A fitted model's guesses for real and hypothetical materials (not calculations)

* PtMgF6 (R-3): ML-r2SCAN+U and HSE06 ε0 − ε∞ 2.02
* melt-quenched amorphous Ti0.53Mo0.29As0.18: ML-r2SCAN+rVV10 (remark: a learned potential made the glass) ⟨CN⟩ 12.0
* K2CuO2 (P212121): ML-r2SCAN meta-GGA ωLO,max 646 1/cm
* hexagonal ZnO (11-20) with a tetragonal Si3Ge (112) [diamond structure (110)] overlayer: ML-r2SCAN+rVV10 interfacial dipole 0.41 eV
* LuCuPbSe (Cmmm): ML-r2SCAN+rVV10 Im ε_inter at ħω = 2 eV 11.2
* Y2Mo5RuSi2 (P4/mbm): ML-r2SCAN meta-GGA daylight transmittance of a 10 nm film 16.3 %
* Li2Pd3O4 (Immm): ML-r2SCAN meta-GGA largest phonon DOS gap 6 1/cm
* LaAlO3 (11−20) (rhombohedral perovskite structure)/AgMg (110) interface: ML-r2SCAN+rVV10 (remark: this method failed a lab check) Young contact angle θY 89 °